Within ML-r2SCAN meta-GGA, MgAg₇In₄ (P1̄, #2) is found to have an intensity reflection coefficient at 550 nm of 75.7 %.

Y7Ga16Sb (Cm) was studied in ML-r2SCAN meta-GGA, where its intensity reflection coefficient at 550 nm equals 61.3 %.

Ca₃Cd₃Si₂ (Cmcm, #63) was studied in ML-r2SCAN meta-GGA, where its intensity reflection coefficient at 550 nm equals 52.4 %.

Nb₂MnRh₃ (Cmmm, #65) was studied in ML-r2SCAN meta-GGA, where its intensity reflection coefficient at 550 nm equals 60.5 %.

RhPt₃B (Immm, #71) was studied in ML-r2SCAN meta-GGA, where its intensity reflection coefficient at 550 nm equals 64.2 %.

La₂YMo₁₈S₂₄ (R3̄, #148) was studied in ML-r2SCAN meta-GGA, where its intensity reflection coefficient at 550 nm equals 43.6 %.

LaMg2PdGa (I4mm) was studied in ML-r2SCAN meta-GGA, where its intensity reflection coefficient at 550 nm equals 62.8 %.

Within ML-r2SCAN meta-GGA, Tb₂Ir₅C₃ (P4/mbm, #127) is found to have an intensity reflection coefficient at 550 nm of 49.4 %.